# Output of a DFT surrogate (not simulated directly)

formula; space group; method; result
Pr2BeSb4; P-4m2, No. 115; ML-r2SCAN; vF,rms 8.8 ×10⁵ m/s
Nb6W5Ge; Immm, No. 71; ML-r2SCAN; imaginary dielectric function ε2 (interband only) at 0.5 eV 93
BaSe3O8; C2/c, No. 15; ML-HSE06; predicted direct band gap with SOC 4.91 eV
MnTaSn4; I4/mcm, No. 140; ML-r2SCAN; elastic stiffness constant C11 146 GPa
Y2NiSb4; P-4m2, No. 115; ML-r2SCAN+rVV10; minimum unscreened plasma energy over polarizations 1.60 eV
K4CaP2S8; Ibam, No. 72; ML-r2SCAN+rVV10; phonon band center 215 cm⁻¹
Li2W2O7; P-1, No. 2; ML-r2SCAN+rVV10; elastic stiffness constant C44 26.8 GPa
CuNiTe2; P-4m2; ML-r2SCAN; maximum integrated spin magnetization within an atomic sphere 0.58 μB